* FrHgF2 [Pm]: ML-HSE estimated band gap 3.4 eV
* P-62m TaN(10-10) on Pca21 ZrO2(100): ML-r²SCAN+rVV10 (remark: this method failed a lab check) work of separation 3.1 J/m²
* Tl5NpO6 [C2/m]: ML-r²SCAN shear modulus 14 GPa
* ScInHfS5 [P-1]: ML-r²SCAN+rVV10 energy of formation -1.6 eV per atom
* a-Al0.72Ga0.23La0.05O1.5: an ML model of a learned potential density 3.5 g/cm³
* Rb3La3HfS8 [R-3m], neutral S monovacancy (VS), sulfur-rich environment: ML-r²SCAN+rVV10 defect formation energy 5.0 eV
* Sn(OH)Br [R3m]: ML-r²SCAN+rVV10 shear modulus 10 GPa
* GdSrO3 [Pnma]: ML-r²SCAN+U (remark: without LO-TO splitting) top optical phonon 624 cm⁻¹